To the reader: each result here is what a machine-learned model estimates the named functional would give, not a calculation or measurement. Some random noise has been added.

Here the neutral-pair binding energy (positive when the pair is more stable than its separate neutral parts) for the Ti_i defect and Ti on a host lattice site in adjacent positions in the silicon lattice is given by ML-estimated HSE06 as 1.27 eV.
For an interface holding S at 1/3 monolayer coverage between Pb(111) and V-ended V2AlC(0001) (211 MAX structure) (remark: this method has passed no lab check, and failed one on pairs that react), ML-estimated r2SCAN+rVV10 gives the relaxed separation work as about 1.49 J/m².
For substitutional B on the Zn site and Te occupying one Se site side by side in ZnSe, the pair stabilization energy (energy saved by combining two neutral defects into a neutral complex) at the ML-estimated HSE06 level of theory is 1.24 eV.
Turning to one Mo atom in an interstitial position located at the Si(001)/PtIn2 boundary (remark: an idealized interface), the ML-estimated r2SCAN interface segregation energy (referenced to the dopant inside the semiconductor, negative if the best interface site attracts it) amounts to -2.2 eV.
Within ML-estimated HSE06, the neutral binding energy (referenced to the two isolated neutral defects, positive if pairing is favoured) for Sb substituting for P next to Pd at an interstitial site in InP comes to 0.3 eV.
The trapping energy (energy released when the neutral cluster binds one more neutral interstitial) that ML-estimated HSE06 assigns to Ge (Fd-3m) containing a single Zn interstitial attached to a cluster of one Al substituted next to a vacancy is 3.6 eV.
Our ML-estimated HSE06 estimate of the binding energy (neutral pair relative to its separate neutral parts, positive if bound) for SiC (F-43m) with an interstitial Al atom sitting right next to an extra Pd atom between lattice sites is 2.51 eV.
